Machine-learning estimates for real and hypothetical materials (not first-principles results).

[ML-r2SCAN] ScCu2BiSbO2 (No. 129): interband imaginary permittivity ε″ at 1 eV = 9.1
[ML-r²SCAN with spin–orbit coupling] K2Ra(SO4)2 (No. 166): valence-band spin-splitting coefficient α = 0.0000 eV Å
[ML-r²SCAN+rVV10 and r²SCAN] Cs3Mg4Pa2As5P2 (No. 166): Froehlich coupling parameter of the electron polaron = 2.93
[ML-r2SCAN] HfTi2ZnN (No. 123): interband imaginary permittivity ε″ at 2 eV = 21.1
[ML-r2SCAN] Ca2RhAg (No. 225), neutral vacancy on the Rh sublattice, Rh-rich growth conditions: E_f (unrelaxed) = 0.85 eV
[ML-r2SCAN] ordered YIr2Sb1.5As0.5 (No. 115): estimated band gap in the presence of spin-orbit coupling = 0.00 eV
[ML-r2SCAN] TiP2Se7 (P1): ⟨ħω_LO⟩ = 28.9 meV
[ML-r²SCAN with spin–orbit coupling] RbAlAs (No. 12): r²SCAN energy gap with spin-orbit interaction = 0.74 eV
[ML-r2SCAN] Al2TcGe4Ir12Rh3 (No. 25): optical dielectric constant (imaginary part, 633 nm) = 31.8
[ML-r2SCAN] Hf3Pt2AuZn3 (No. 189): volume-normalized absorption cross section of a small nanosphere in water (700–1350 nm) = 5.28 μm²/μm³
[ML-r2SCAN] Sr2Ag2Ge (No. 12): optical dielectric constant (imaginary part, 633 nm) = 15.4
[ML-r2SCAN] Hf2PtZn (No. 123) (remark: probably metallic, and in good metals electrons carry most of the heat): minimal lattice thermal conductivity (k_min) = 0.596 W/mK
[ML-r²SCAN with spin–orbit coupling] Y4OsF4 (No. 15): r²SCAN energy gap with spin-orbit interaction = 1.11 eV
[ML-HSE06] CsHgI2F (P21/m): estimated band gap in the presence of spin-orbit coupling = 2.64 eV
[ML-r2SCAN] LiScO2 (No. 166): elastic modulus = 179 GPa
[ML-r²SCAN+rVV10] Sr2MnAu3Sb4 (P-4m2): log-log slope of magnetic moment versus volume = 0.24